Estimates, from a fitted model

Columns: ML-estimated hardness [GPa]; ML-estimated linear coefficient of thermal expansion [10⁻⁶/K]
Pd0.9Pt2.1 (space group Fm-3m): 0.75, 10
LaAl3Pd: 4.83, 13
Nd0.96Ce0.04: 0.477, 13
PtPdCoFe: 2.20, 12
Pd$_{20}$Co$_3$Ta: 2.28, 13
EuS$_{0.25}$O$_{0.75}$ (space group Fm$\bar{3}$m, cubic): 4.24, 16
Ti$_{0.9}$Hf$_{0.1}$C: 28.7, 8
Ti$_{0.47}$Al$_{0.53}$N: 25.7, 7.9
Cu$_2$CdZnTe$_3$Se: 1.63, 10
Zn$_3$Sc$_8$Li$_6$Ge$_9$: 5.9, 15
NiS$_{0.43}$Se$_{1.57}$: 4.43, 12
PdAlNi: 5.6, 13
ZrMn6Zn4Ge2: 6.5, 14
Mg0.57Cu0.43Ti2O5: 9.7, 8
PdK$_3$F$_7$: 1.68, 32
Rh$_{0.3}$Pt$_{0.7}$: 0.83, 9
Hf0.68Nb0.32B2: 20.7, 6.0
BePt: 7.1, 11
Ti$_{2.5}$Mn$_{0.5}$B$_4$: 23.8, 7.6
Eu$_4$B$_6$O$_{15}$: 12.3, 7.0
Ti$_{0.82}$Nb$_{0.02}$Ta$_{0.08}$Al$_{1.08}$: 4.42, 11
CuDyEuS$_3$: 2.31, 12
Sn$_3$Mg: 0.74, 21
Cd0.34Zn0.66Se: 1.24, 6.9
LiBiV$_2$Se$_6$: 1.95, 16
Cu$_{0.03}$As$_{1.54}$P$_{0.4}$Te$_{2.94}$: 1.23, 19
Ti0.46V0.54C: 33.6, 8
Zr0.97Se1.96S0.04: 1.72, 14
PtNb$_{11}$Ca$_6$: 3.45, 11
Pd$_{85}$Si$_{15}$: 3.99, 12
Mg0.8Al0.096Mn0.004Li0.1B2: 16.8, 7.7
Nb$_5$SiB$_2$: 19.2, 7.5